Surrogate-model predictions for possibly hypothetical materials (not calculations):

At the ML-HSE level, a substitutional Li impurity at the Zn site in ordered ZnSe₀.₇₅S₀.₂₅ (No. 215) (remark: further charges may be stable) shows a transition level above valence band (0/-1) of 0.1 eV.